These calculated values have been blurred a little, so none is exact

* β-Ga2O3, Ca in place of one Ga atom: approximate HSE06 ε(0/-1) measured down from the conduction band edge 3.95 eV
* wurtzite GaN [P63mc], interstitial F beside Li substituting for Ga: approximate HSE06 (remark: Li_Ga–F_i can rearrange into a lower defect) -1/-2 thermodynamic level below the CBM 0.86 eV
* HfZrO4 [Pc], F_O substitution paired with scandium replacing a hafnium atom, an ordered alloy: approximate HSE06 energy of the 0/-1 transition below the conduction band bottom 0.12 eV
* alpha-quartz GeO2 [P3121], N on O's site next to a vacancy of O: approximate HSE06 (remark: N_O–v_O(0) has rearranged away from the named sites; N_O–v_O(-1) has rearranged away from the named sites) 0/-1 transition level relative to the CBM (downward) 1.26 eV
* 4H-SiC, C_Si-Ti_Si complex: approximate HSE06 CBM-referenced depth of ε(0/-1) 0.41 eV
* monoclinic ZrO2 [P21/c], 1NN complex of Nb occupying one Zr site with Ca substituting for Zr: approximate HSE06 ε(-1/-2) measured down from the conduction band edge 0.97 eV